Values estimated by a neural network for materials that may not exist (not first-principles results)

When TaCuPd6 (I4/mmm) is calculated with ML-DFT (r2SCAN), the ħω_p (intraband, unscreened) is 3.85 eV. When Mg6RuAu2 (P-62m, #189) is calculated with ML-DFT (r2SCAN), the ħω_p (intraband, unscreened) is 4.19 eV.